Estimates, from a fitted model

Columns: ML-estimated fundamental gap [electron-volts]; ML-estimated melting point [K]; ML-estimated bulk modulus [GPa]; ML-estimated hardness [GPa]
Ag2MoGeS4: 1.54 1116 53 2.4
Ba0.05SrCa0.95SO: 4.24 2060 69 3.6
magnesium zinc tin antimonide (Mg0.96Zn0.04SnSb2): 0.67 793 44.1 2.3
Dy1.2Tb1.8Ba0.5SiS7: 2.61 1661 68 3.9
Sr4Sb3S8Cl: 1.97 1172 38.2 1.4
Cu2ZnSn0.7Ge0.3Se4: 1.07 1110 63 2.6
KIn2BrO3: 3.29 1457 57 2.7
zirconium aluminum cadmium sulfide (ZrAl2CdS6): 2.52 1407 41.7 3.3
Rb4CdI6: 4.11 756 10.9 0.38
chromium gold chloride (Cr0.99Au0.01Cl3): 2.08 830 21.1 2.3
copper gallium indium selenide (CuGa0.87In0.13Se2): 1.57 1273 65 3.2
barium strontium fluoride (Ba0.8Sr0.2F2): 10.25 1520 60 1.5
C0.2SePb0.8: 0.53 1108 45.1 0.64
Tm2Se5O13: 4.39 927 37.6 3.2
potassium cadmium arsenide (KCdAs): 0.43 1138 31.3 1.7
Nd(AlSe2)3: 2.31 1398 44.5 3.1